These calculated values have been blurred a little, so none is exact

{"compound": "CuAu-type In0.5Ga0.5As", "system": "(Be_Ga + Vac_In) complex, ordered alloy structure", "method": "approximate HSE06", "remark": "Be_Ga–v_In(0) can rearrange into a lower defect; the host may rearrange around Be_Ga–v_In(0); Be_Ga–v_In can rearrange into a lower defect; v_In can rearrange into a lower defect", "binding energy E_b (positive if bound) for neutral defects [eV]": 1.04}